Estimates, from a fitted model

ML-estimated thermal conductivity κ [W/(m K)]
C$_{6.6}$Zn$_{15.4}$H$_{12}$O, 2.4
NaTlI2, 0.37
F$_7$S$_3$SbSr, 0.9
Mg$_{0.64}$Zn$_{0.36}$O, 6.9
ClTe, 1.1
CsF$_3$Hg$_2$, 0.72
Mn$_2$Na$_3$S$_4$, 2.2
Zn$_{0.89}$Be$_{0.11}$Se, 5.1
BiPrPt, 1.6
AsBCaO$_5$, 3.6
As$_2$Cr, 6.4
Na$_9$S$_5$Tl, 1.7
AsPr$_3$Te$_3$, 1.1
Bi$_{3.7}$Ga$_{0.3}$Te$_3$, 0.62
H$_5$Nb [#12], 16
Mg2GeTe4, 1.2